A fitted model's guesses for materials that may not exist (not simulated directly):

| crystal | functional | remark | modulus of elasticity [GPa] |
|---|---|---|---|
| amorphous Zn67Si17Ga16 oxide | ML-r²SCAN+rVV10 | a learned potential made the glass | 88 |
| amorphous Fe66P34 oxide | ML-r²SCAN+rVV10 | a learned potential made the glass | 69 |
| amorphous Hf0.58Zr0.24Sc0.12Ti0.06O1.94 | ML-r²SCAN+rVV10 | a learned potential made the glass | 144 |
| amorphous Si0.58Al0.24B0.18O1.79 | ML-r²SCAN+rVV10 | a learned potential made the glass | 64 |
| amorphous LaSiAlOxNy (La:Si:Al = 48:37:15, O:N = 94:6) | ML-r²SCAN+rVV10 | a learned potential made the glass | 84 |
| amorphous Si95Co5 oxynitride with 38% N | ML-r²SCAN+rVV10 | a learned potential made the glass | 135 |
| amorphous Ni0.68Te0.32 | ML-DFT-r2SCAN | a learned potential made the glass; the modulus is about 15% above a fully relaxed glass's | 54 |
| amorphous Fe66P19Si9W6 | ML-DFT-r2SCAN | a learned potential made the glass; the modulus is about 15% above a fully relaxed glass's | 157 |
| amorphous Y0.62Ge0.38O1.69 | ML-r²SCAN+rVV10 | a learned potential made the glass | 101 |
| amorphous Si–C–N (38 at.% Si, 8 at.% C and 54 at.% N, ρ = 2.861 g/cm³) | ML-r²SCAN+rVV10 | a learned potential made the glass | 246 |
| amorphous Zr0.71Si0.17Ti0.12O2 | ML-r²SCAN+rVV10 | a learned potential made the glass | 123 |
| amorphous Y0.37Al0.3La0.26Ba0.07O1.465 | ML-r²SCAN+rVV10 | a learned potential made the glass | 93 |
| amorphous Si0.6Sr0.21Hf0.19O1.79 | ML-r²SCAN+rVV10 | a learned potential made the glass | 73 |
| amorphous Mg57Nb43 | ML-DFT-r2SCAN | a learned potential made the glass; the modulus is about 15% above a fully relaxed glass's | 66 |
| amorphous Ge-C-N-H (27 at.% C, 13 at.% N and 5 at.% H, balance Ge, ρ = 2.497 g/cm³) | ML-r²SCAN+rVV10 | a learned potential made the glass | 155 |
| amorphous Si64Al28Ni8 oxynitride with 25% N | ML-r²SCAN+rVV10 | a learned potential made the glass | 125 |